Q: What does ML-r²SCAN with hybrid band edges give for the amorphous Al0.5Si0.5O1.27N0.32/GaN interface (remark: a learned potential made the glass; this method failed a lab check)?
A: The conduction band offset (Al0.5Si0.5O1.27N0.32 relative to GaN) is 3.13 eV.